At the ML-r²SCAN with hybrid band edges level, a-Sr0.7Ga0.3O1.15/1L MoSe2 (remark: a learned potential made the glass; this method failed a lab check) shows an electron barrier of 2.65 eV.

At the ML-r²SCAN+rVV10 with HSE06 band edges level, monolayer PbI2 on In(001) (remark: this method failed a lab check) shows an electron barrier of -0.20 eV.

According to ML-DFT-r2SCAN, an amorphous SiO2/HfO2 gate stack with 75% Mo–25% Bi oxide dipole layer (remark: a learned potential made the glass; this method failed a lab check; the HfO2 is largely crystalline) has a threshold shift of -0.406 V.

At the ML-DFT-r2SCAN level, orthorhombic Cd4N2O21RuTa4 (C2221, No. 20) shows a shear modulus of 54 GPa.